Estimates for ideal, clean interfaces

In4Se3(010) on top of RbAu(100) | estimated r²SCAN+rVV10 | work of separation 0.5 J/m²
IrGe4(0001) on top of hexagonal GaN(0001)B | estimated r²SCAN+rVV10 (remark: this method failed a lab check: work of separation) | work of separation 2.9 J/m²
P63/mmc NiAs(10-10) on Fm-3m HfC(100) | estimated r²SCAN+rVV10 | work of separation 1.3 J/m²
Y4C5(010) on top of YCuS2(100) | estimated r²SCAN+rVV10 (remark: this method failed a lab check: work of separation) | work of separation 1.4 J/m²
YGe(010) on top of Nb2GaC(0001) | estimated r²SCAN+rVV10 | work of separation 3.6 J/m²
CrB4(101) on top of TbN(100) | estimated r²SCAN+rVV10 (remark: this method failed a lab check: work of separation) | work of separation 2 J/m²
CoAl(110) on top of TiAl3(112) | estimated r²SCAN+rVV10 | work of separation 3.5 J/m²
Pnma Ni2Ge(001) on P-4m2 CdZnTe2(112) [zincblende (110)] | estimated r²SCAN+rVV10 (remark: this method failed a lab check: work of separation) | work of separation 1.7 J/m²
LuNbO4(010) on top of RbAlF4(001) | estimated r²SCAN+rVV10 | work of separation 0.2 J/m²
Fm-3m VH2(111) on P4/mbm Hf3Si2(111) | estimated r²SCAN+rVV10 | work of separation 2.9 J/m²
Bi(0001) on Ta2C(0001) (anti-CdI2 structure) | estimated r²SCAN+rVV10 (remark: this method has passed no lab check, and failed one on pairs that react) | work of separation 2 J/m²
YCu5(11-21) on top of Ta2C(0001) | estimated r²SCAN+rVV10 | work of separation 4 J/m²
Cu(111) bonded to LiCl(110) (rock salt structure) | estimated r²SCAN+rVV10 (remark: this method failed a lab check: a work of adhesion's change between two substrates) | work of separation 0.5 J/m²
Ca(110) on top of Dy2O2Te(103) | estimated r²SCAN+rVV10 (remark: this method failed a lab check: work of separation) | work of separation 1.4 J/m²
CoPt(001) on top of Ni2In3(10-10) | estimated r²SCAN+rVV10 | work of separation 3.5 J/m²
PdSi(011) on top of Te2O5(001) | estimated r²SCAN+rVV10 (remark: this method failed a lab check: work of separation) | work of separation 1.6 J/m²
Ir(111) bonded to SnO(001) (litharge structure) | estimated r²SCAN+rVV10 (remark: this method failed a lab check: a work of adhesion's change between two substrates) | work of separation 1.9 J/m²
YPt2(110) on top of RuAl(100) | estimated r²SCAN+rVV10 | work of separation 3.8 J/m²
cubic GeTe(110) on top of Rh2S3(010) | estimated r²SCAN+rVV10 | work of separation 1.1 J/m²
W5Si3(100) on top of Sr2Si(100) | estimated r²SCAN+rVV10 (remark: this method failed a lab check: work of separation) | work of separation 2.2 J/m²
NiSi2(111) on top of ZnSnF6(01-12) | estimated r²SCAN+rVV10 (remark: this method failed a lab check: work of separation) | work of separation 0.4 J/m²
Ru(10-11) on top of InF3(0001) | estimated r²SCAN+rVV10 (remark: this method failed a lab check: work of separation) | work of separation 1 J/m²
C2/m ZnV2O6(10-1) on P21/m V2O5(001) | estimated r²SCAN+rVV10 | work of separation 0.3 J/m²
Sc2Te3(001) on top of TiNiSn(110) | estimated r²SCAN+rVV10 | work of separation 2 J/m²